Output of a DFT surrogate for possibly hypothetical materials (not simulated directly):

Tl26H32Mg4O8Zn (P-1, triclinic) by ML-r2SCAN+rVV10 shifted to the HSE06 gap → energy at which direct absorption first reaches 1 per micrometre 2.24 eV
calcium indate (Pnma, orthorhombic) by ML-r2SCAN meta-GGA → upper limit of the phonon spectrum 647 cm-1
SnPdTe4 (P2/m, monoclinic) by ML-r2SCAN+rVV10 → cohesion energy calculated with SO coupling 3.02 eV/atom
V3NiRu3S16 (P-1) by ML-r2SCAN meta-GGA → electron spin polarisation at εF 23 %
InMgNaSe3 (Cm, monoclinic) by ML-r2SCAN+rVV10 and r2SCAN → (k_t²)_max 3.16 %
Y3Ga11CoNi2Sn2 (P6/mmm) by ML-r2SCAN meta-GGA → product of resistivity and electron mean free path along the most favourable axis 17.3 ×10⁻¹⁶ Ω m²
AlHfGa (P-3m1, trigonal) by ML-r2SCAN meta-GGA → interband ε2 at 2 eV 24.9
AcAu3Sc4O12 (Im-3) by ML-r2SCAN meta-GGA → total integrated IR intensity 18129 km/mol
Ru3Te8 (R-3, rhombohedral) by ML-r2SCAN meta-GGA → interband ε2 at 2 eV 16.7
SnPd2Sr (R-3m, rhombohedral) by ML-r2SCAN meta-GGA → stiffness coefficient c13 26 GPa
Zn4Au2Ni3 (C2/m, monoclinic) by ML-r2SCAN meta-GGA → total DOS at the Fermi energy calculated with SOC 0.405 per eV per atom
ZnMg3Te4 (P-43m, cubic), (100)-oriented surface, from the bulk band edges by ML-r2SCAN+rVV10 → electron affinity (EA) 4.27 eV
Ba7HfAl6O18 (R-3, rhombohedral) by ML-r2SCAN meta-GGA → conduction-band polaron binding energy 150 meV
AuZrMg (P-62m, hexagonal) by ML-r2SCAN meta-GGA → interband ε2 at 5 eV 7.52
Ga2WRu (P4/mmm, tetragonal) by ML-r2SCAN meta-GGA → free-carrier plasma energy without interband screening 5.68 eV
Y3CBr5 (P-1, triclinic) by ML-r2SCAN+rVV10 shifted to the HSE06 gap → limiting efficiency of a 0.5-micrometre-thick solar cell based on the direct absorption spectrum 23.1 %
Ti2Zr3Gd6GeO30 (Cc, monoclinic) by ML-r2SCAN+rVV10 → magnetic moment 0.001 μB per atom
Sr5GeSb2 (Pnma, orthorhombic) by ML-r2SCAN+rVV10 → stiffness coefficient c13 18 GPa
In2PdCu (P4/mmm, tetragonal) by ML-r2SCAN meta-GGA → hyperbolic window width 0.000 eV
Ga3ScSrO7 (Cmm2, orthorhombic) by ML-r2SCAN meta-GGA → largest longitudinal piezoelectric modulus d 9.2 pC/N
CrLa6As2 (P-62m, hexagonal) by ML-r2SCAN meta-GGA → ħω_p (max) 2.11 eV
InCu2YBr4 (P1, triclinic) by ML-r2SCAN+rVV10 shifted to the HSE06 gap → energy at which direct absorption first reaches 10 per micrometre 3.13 eV
Al3CuP2Se2 (P-4m2, tetragonal) by ML-r2SCAN meta-GGA → square of the largest thickness-shear coupling factor k 0.1 %
ScMn2 (P63/mmc) by ML-r2SCAN meta-GGA → interband ε2 at 1.5 eV 26.2
V2Au9Zn (P4/mmm) by ML-r2SCAN meta-GGA → visible light transmission (VLT) through a 10 nm film 26.4 %
CoY2 (C2/m, monoclinic) by ML-r2SCAN meta-GGA → formation energy E_f calculated with spin–orbit coupling (SOC) -0.05 eV/atom
NaGeSi2BO8 (P-1), Si vacancy, in the growth that favours it most by ML-r2SCAN with HSE06 band edges (remark: further charges may be stable) → E_f(q = +2, EF = E_VBM) 3.23 eV
Ga2Pt3Se2 (R-3m, rhombohedral) by ML-r2SCAN meta-GGA → interband ε2 at 1.5 eV 18.3
Pu3AlCs2O12 (R-3m, rhombohedral) by ML-r2SCAN+U → net magnetization 0.157 T
Cu3GaZn2ZrS7 (R3, rhombohedral) by ML-r2SCAN meta-GGA → volumetric mass density 4.35 g/cc
Mg6LuKS8 (P1, triclinic) by ML-r2SCAN meta-GGA → optical index n 2.00
In3Fe4Ti (I4/mmm, tetragonal) by ML-r2SCAN meta-GGA → stiffness coefficient c12 59 GPa